ML-DFT-r2SCAN gives Ba3Zn2Si4 [C2/m] a bulk modulus B_0 of 52 GPa. ML-DFT-r2SCAN predicts that IrPdZnTi intermetallic [No. 99] has a bulk modulus B_0 of 197 GPa. ML-DFT-r2SCAN gives BaSrCaMoO6 [Pc] a bulk modulus B_0 of 121 GPa. ML-r2SCAN+U gives the magnesium molybdenum oxide Mg₂Mo₂O₇ [No. 12] a bulk modulus B_0 of 123 GPa. ML-DFT-r2SCAN gives the gadolinium nickel silicide GdNiSi₂ [No. 63] a bulk modulus B_0 of 128 GPa. ML-r2SCAN+rVV10 gives CuGaHfSe3 [Cmcm] a bulk modulus B_0 of 43.9 GPa. ML-DFT-r2SCAN predicts that HfIr3Al2 [P4/mmm] has a bulk modulus B_0 of 241 GPa. ML-DFT-r2SCAN predicts that the aluminum molybdenum gold carbide Al₂MoAu₇C₃ [No. 107] has a bulk modulus B_0 of 158 GPa. ML-r2SCAN+rVV10 gives the barium gold scandium selenide BaAuScSe₃ [No. 63] a bulk modulus B_0 of 57 GPa. ML-DFT-r2SCAN predicts that ThNbC2 [R-3m] has a bulk modulus B_0 of 213 GPa. ML-DFT-r2SCAN predicts that the zirconium vanadium nickel arsenide Zr₇VNi₈As₈ [No. 6] has a bulk modulus B_0 of 159 GPa. ML-DFT-r2SCAN gives the praseodymium scandium cobalt arsenide PrSc₄Co₂As₅ [No. 166] a bulk modulus B_0 of 96 GPa. ML-DFT-r2SCAN gives Sr₄Ca₂Zn₁₃Ga₆Ag₅ [No. 2] a bulk modulus B_0 of 62 GPa. ML-DFT-r2SCAN gives the cerium vanadium oxide CeV₄O₁₂ [No. 60] a bulk modulus B_0 of 27.2 GPa. ML-DFT-r2SCAN gives WRh₇ intermetallic [No. 225] a bulk modulus B_0 of 295 GPa. ML-DFT-r2SCAN gives WMn₄Ir₈Au₈ intermetallic [No. 83] a bulk modulus B_0 of 205 GPa. ML-r2SCAN+U predicts that the magnesium manganese titanium oxide Mg₃₀MnTiO₃₂ [No. 123] has a bulk modulus B_0 of 166 GPa. ML-r2SCAN+rVV10 gives the potassium thallium phosphide KTlP₂ [No. 19] a bulk modulus B_0 of 26.5 GPa. ML-DFT-r2SCAN gives LaY₃Bi₂Se₃O₁₈ [No. 163] a bulk modulus B_0 of 139 GPa. ML-DFT-r2SCAN gives Zr5Nb2Ge5 [Pbcn] a bulk modulus B_0 of 148 GPa. ML-DFT-r2SCAN predicts that the lithium gallium carbide Li₁₁Ga₄C₂₄ [No. 164] has a bulk modulus B_0 of 109 GPa. ML-r2SCAN+rVV10 predicts that Sc₁₈Re₃Ag₃Sb₆As₂ [No. 189] has a bulk modulus B_0 of 92 GPa. ML-DFT-r2SCAN gives LaRhPt₄ intermetallic [No. 65] a bulk modulus B_0 of 194 GPa. ML-r2SCAN+U gives Li₆Mn₄Si₂Sn₂O₁₅ [No. 119] a bulk modulus B_0 of 110 GPa. ML-DFT-r2SCAN gives CaLa₄Fe intermetallic [No. 11] a bulk modulus B_0 of 22.2 GPa. ML-DFT-r2SCAN predicts that Sc7In24GaS48 [R3] has a bulk modulus B_0 of 75 GPa. ML-DFT-r2SCAN gives Sr3NiO6 [R-3] a bulk modulus B_0 of 96 GPa. ML-DFT-r2SCAN gives Sr₂Ag₂Au intermetallic [No. 12] a bulk modulus B_0 of 39.4 GPa. ML-DFT-PBEsol predicts that TiNbAl intermetallic [No. 139] has a bulk modulus B_0 of 138 GPa. ML-DFT-r2SCAN gives the cobalt rhodium silicide CoRhSi [No. 62] a bulk modulus B_0 of 222 GPa. ML-DFT-r2SCAN gives Tl₂CrGePSeS₆ [No. 129] a bulk modulus B_0 of 19.4 GPa. ML-DFT-r2SCAN gives the cesium rubidium iridium oxide Cs₂Rb₂IrO₄ [No. 12] a bulk modulus B_0 of 30.6 GPa.